Estimates, from a fitted model

Columns: ML-estimated forbidden gap [eV]; ML-estimated atomic volume [Å³ per atom]; ML-estimated coefficient of thermal conductivity [W/(m K)]; ML-estimated bulk modulus B [GPa]
CaGa$_{2}$GeSe$_{6}$ = 2.34, 25, 0.8, 38.9
Si$_{0.8}$Sn$_{0.2}$ (Fd-3m) = 0.81, 22, 32, 82
Sr$_{2}$Al$_{0.3}$Fe$_{0.7}$CeO$_{8}$ = 2.12, 14.4, 2.3, 94
BaZn$_{0.92}$Cd$_{0.08}$Cl$_{4}$ = 6.27, 28, 0.80, 27.1
In$_{1.9}$Cu$_{0.07}$Se$_{2.93}$ = 1.47, 28, 1.5, 32.9
Cs$_{0.4}$Pr$_{3}$Si$_{2}$Se$_{7.6}$Cl = 2.19, 27, 0.65, 43.1
Zn$_{0.96}$Cd$_{0.04}$Se = 2.60, 23, 7.9, 63
Ba$_{2}$Sb$_{0.29}$Bi$_{1.71}$Se$_{5}$ = 0.89, 31, 0.52, 39.8
BaMgBrF = 2.53, 26, 3.6, 37.3
TlC$_{3}$O$_{3}$ = 2.70, 14.1, 1.8, 24.5
Li$_{0.69}$Na$_{0.31}$AsSe$_{2}$ = 1.47, 23, 0.9, 25.0
TlSbP$_{2}$S$_{7}$ (P2$_{1}$/c) = 2.22, 25, 0.9, 17.7
Cs$_{2}$PdN$_{2}$ = 1.29, 26, 1.7, 25.0
Ba$_{3}$GeSe$_{5}$ = 2.11, 31, 0.77, 33.5
SrNi$_{3}$O$_{4}$ = 1.73, 11.4, 6.8, 136
Na$_{2}$In$_{2}$SnS$_{6}$ = 2.65, 26, 1.4, 24.0